At the ML-DFT (r2SCAN) level, PuSc (Cmcm) shows a product of resistivity and electron mean free path along the least favourable axis of 36.3 ×10⁻¹⁶ Ω m².

At the ML-DFT (r2SCAN) level, Cu5Au6In (No. 10) shows a product of resistivity and electron mean free path along the least favourable axis of 10.1 ×10⁻¹⁶ Ω m².

At the ML-r²SCAN+rVV10 level, Ti5AlTe12 (No. 12) shows a product of resistivity and electron mean free path along the least favourable axis of 132 ×10⁻¹⁶ Ω m².

At the ML-DFT (r2SCAN) level, Hf5Ru6Cu (No. 71) shows a product of resistivity and electron mean free path along the least favourable axis of 18.0 ×10⁻¹⁶ Ω m².

At the ML-DFT (r2SCAN) level, Li3Al2Zn6Ag3 (No. 12) shows a product of resistivity and electron mean free path along the least favourable axis of 15.7 ×10⁻¹⁶ Ω m².

According to ML-DFT (r2SCAN), Zn2ZrRu3 (No. 65) has a product of resistivity and electron mean free path along the least favourable axis of 12.8 ×10⁻¹⁶ Ω m².

According to ML-DFT (r2SCAN), Sr2PtCuAl4 (No. 38) has a product of resistivity and electron mean free path along the least favourable axis of 23.2 ×10⁻¹⁶ Ω m².

At the ML-DFT (r2SCAN) level, ZrGa2Ti4 (No. 65) shows a product of resistivity and electron mean free path along the least favourable axis of 34.0 ×10⁻¹⁶ Ω m².